Machine-learning estimates, not calculations

surrogate HSE predicts that C(i) diffusion in HfO2 (space group P21/c, No. 14) (monoclinic, neutral) has a migration barrier of 2.31 eV.
ML-predicted HSE predicts that Sc migration by the interstitial mechanism in SiC (space group P63mc) (4H, charge +1) has a migration barrier of 2.67 eV.